Machine-learning estimates for possibly hypothetical materials.

SnTe(100) on top of SiB3(010) by ML-r2SCAN+rVV10 (remark: this method failed a lab check) => work of separation 1.66 J/m²
AlInN2(010) [wurtzite (10-10)] on top of VB2(10-11), fit 2 by ML-r2SCAN+rVV10 (remark: this method failed a lab check) => work of separation 2.22 J/m²
CaF2(111) on top of Cs2PtCl6(111) by ML-r2SCAN+rVV10 (remark: this method failed a lab check) => work of separation 0.24 J/m²
CuScS2(11-20) on top of WC(10-10) by ML-r2SCAN+rVV10 (remark: this method failed a lab check) => work of separation 1.44 J/m²